Machine-learning estimates, not calculations

ML-HSE06 predicts that an extra Al atom between lattice sites immediately neighbouring substitutional Sn on the Al site in corundum (Al2O3) (remark: shallow levels aren't counted) has an energy of the 0/-1 transition above the valence band top of 7.82 eV.

surrogate HSE06 predicts that N on the O sublattice with substitutional S on the O site as its nearest neighbour in cubic Sc2O3 (remark: shallow levels aren't counted) has a location of ε(+1/-1) above the valence band edge of 2.9 eV.

ML-estimated HSE06 predicts that one S atom in an interstitial position and Al substituting for Mo on neighbouring sites in 2H-MoS2 in P63/mmc (remark: shallow levels aren't counted) has a thermodynamic -2/-3 level above the valence band of 1.4 eV.

estimated HSE06 gives P on F's site next to a vacancy of F in CaF2 in Fm-3m (remark: shallow levels aren't counted) a transition level above valence band (0/-1) of 5.35 eV.

estimated HSE06 predicts that an interstitial Fe atom and Cl occupying one C site side by side in diamond (remark: shallow levels aren't counted) has a ε(0/-1) − E_V of 3.6 eV.

estimated HSE06 gives O on Ge's site next to interstitial F in germanium (remark: shallow levels aren't counted) a transition level above valence band (+1/-1) of 0.63 eV.

ML-estimated HSE06 predicts that a complex of carbon on the gallium site and a gallium vacancy in monoclinic Ga2O3 (remark: shallow levels aren't counted) has a thermodynamic -1/-2 level above the valence band of 1.88 eV.

ML-predicted HSE06 predicts that Sr at a Si site beside Si substituting for N in β-Si3N4 (remark: shallow levels aren't counted) has a +3/+2 charge-state transition energy above the VBM of 1.28 eV.